Properties predicted by machine learning.

At the ML-r2SCAN with HSE06 band edges level, platinum at the indium position in ordered In$_{0.25}$Ga$_{1.75}$O$_{3}$ (P$\bar{1}$, #2) (remark: further charges may be stable) shows a (0/-1) level relative to the valence band maximum of 3.64 eV.

According to ML-hybrid DFT (HSE06), terbium at the strontium position in Na$_{4}$Sb$_{2}$Sr (R$\bar{3}$m, #166) (remark: further charges may be stable; 4f levels left out) has a (0/-1) level relative to the valence band maximum of 1.63 eV.

According to ML-r2SCAN+rVV10 with HSE06 band edges, the $\mathrm{Te_{Cl}}$ defect in TaPNCl$_7$ (P2$_1$/c, #14) (remark: further charges may be stable) has a (0/-1) level relative to the valence band maximum of 2.72 eV.

According to ML-r2SCAN+rVV10 with HSE06 band edges, N on Rh's site in C16H16Rh5V (P-1) (remark: further charges may be stable) has a (0/-1) level relative to the valence band maximum of 1.41 eV.

According to ML-r2SCAN with HSE06 band edges, nitrogen at the oxygen position in ordered Ga$_{0.5}$Al$_{1.5}$O$_{3}$ (R$\bar{3}$, #148) (remark: further charges may be stable) has a (0/-1) level relative to the valence band maximum of 2.76 eV.

According to ML-hybrid DFT (HSE06), aluminum at the silicon position in barium magnesium disilicate (Ba$_{2}$MgSi$_{2}$O$_{7}$) (C2/c, #15) (remark: further charges may be stable) has a (0/-1) level relative to the valence band maximum of 1.29 eV.

At the ML-r2SCAN with HSE06 band edges level, hafnium at the terbium position in zircon-type terbium orthophosphate (remark: further charges may be stable; 4f levels left out) shows a (0/-1) level relative to the valence band maximum of 7.60 eV.

According to ML-r2SCAN+rVV10 with HSE06 band edges, magnesium at the aluminum position in Al$_{2}$BiSb (I$\bar{4}$2d, #122) (remark: further charges may be stable) has a (0/-1) level relative to the valence band maximum of 0.02 eV.

At the ML-r2SCAN with HSE06 band edges level, Te on Si's site in Ag2BeSiTe4 (I-4) (remark: further charges may be stable) shows a (0/-1) level relative to the valence band maximum of 1.18 eV.

At the ML-DD-RSH-CAM level, a nitrogen vacancy defect in ordered Ga$_{0.75}$Al$_{0.25}$N (Cm, #8) (remark: further charges may be stable) shows a (0/-1) level relative to the valence band maximum of 4.03 eV.

According to ML-DD-RSH-CAM, a selenium vacancy defect in CdCu$_{2}$SeSiTe$_{3}$ (Cm, #8) (remark: further charges may be stable) has a (0/-1) level relative to the valence band maximum of 1.28 eV.

According to ML-r2SCAN+rVV10 with HSE06 band edges, antimony at the germanium position in Cu$_{2}$GeMgSTe$_{3}$ (Cm, #8) (remark: further charges may be stable) has a (0/-1) level relative to the valence band maximum of 0.81 eV.

At the ML-hybrid DFT (HSE06) level, a sulfur vacancy defect in Ga$_{2}$S$_{6}$Te (C2/m, #12) (remark: further charges may be stable) shows a (0/-1) level relative to the valence band maximum of 0.97 eV.

At the ML-r2SCAN with HSE06 band edges level, samarium at the germanium position in Be$_{2}$GeP$_{4}$Si (I$\bar{4}$, #82) (remark: further charges may be stable; 4f levels left out) shows a (0/-1) level relative to the valence band maximum of 0.29 eV.

According to ML-DD-RSH-CAM, an aluminum vacancy defect in Al$_{3}$BiTe$_{6}$ (P1, #1) (remark: further charges may be stable) has a (0/-1) level relative to the valence band maximum of 0.48 eV.

According to ML-r2SCAN with HSE06 band edges, B on Si's site in Be2Si2SbAs3 (C2) (remark: further charges may be stable) has a (0/-1) level relative to the valence band maximum of 0.02 eV.

At the ML-r2SCAN with HSE06 band edges level, a sodium vacancy defect in AlMg$_{2}$NaSe$_{4}$ (I$\bar{4}$2m, #121) (remark: further charges may be stable) shows a (0/-1) level relative to the valence band maximum of 1.00 eV.

According to ML-r2SCAN+rVV10 with HSE06 band edges, a selenium vacancy defect in Ba$_{2}$Se$_{3}$ (Cmc2$_{1}$, #36) (remark: further charges may be stable) has a (0/-1) level relative to the valence band maximum of 1.58 eV.

According to ML-r2SCAN with HSE06 band edges, a calcium vacancy defect in Ba$_{3}$CaH$_{2}$S$_{3}$ (P4/mmm, #123) (remark: further charges may be stable) has a (0/-1) level relative to the valence band maximum of 1.00 eV.

According to ML-hybrid DFT (HSE06), a silver vacancy defect in AgGaHg$_{2}$Se$_{4}$ (I$\bar{4}$2m, #121) (remark: further charges may be stable) has a (0/-1) level relative to the valence band maximum of 0.03 eV.

According to ML-r2SCAN with HSE06 band edges, As vacancy in LiIn3Al2As4Te2 (P-4m2) (remark: further charges may be stable) has a (0/-1) level relative to the valence band maximum of 0.88 eV.

At the ML-r2SCAN with HSE06 band edges level, nitrogen at the oxygen position in CuGaO$_{3}$SSr$_{2}$ (P4/nmm, #129) (remark: further charges may be stable) shows a (0/-1) level relative to the valence band maximum of 0.51 eV.

According to ML-r2SCAN with HSE06 band edges, chromium at the molybdenum position in ClErMoO$_{4}$ (C2/m, #12) (remark: further charges may be stable; 4f levels left out) has a (0/-1) level relative to the valence band maximum of 2.43 eV.

At the ML-r2SCAN with HSE06 band edges level, zinc at the indium position in In$_{2}$O$_{9}$Sc$_{4}$ (P$\bar{3}$c1, #165) (remark: further charges may be stable) shows a (0/-1) level relative to the valence band maximum of 1.17 eV.